Estimates from a network trained on simulations for materials that may not exist (not first-principles results):

When Ba$_2$BiCa$_2$GeN [I4mm] is calculated with ML-r²SCAN+rVV10, the width of the hyperbolic frequency range is 0.000 eV.
When In6Sn5Pd24Pt10 [Cmmm] is calculated with ML-DFT-r2SCAN, the width of the hyperbolic frequency range is 0.000 eV.
We ran ML-DFT-r2SCAN on Ge$_2$Ir$_3$Y [P6/mmm] and found that its width of the hyperbolic frequency range is 0.001 eV.
We ran ML-r²SCAN+rVV10 on ScS5 [Cmmm] and found that its width of the hyperbolic frequency range is 1.210 eV.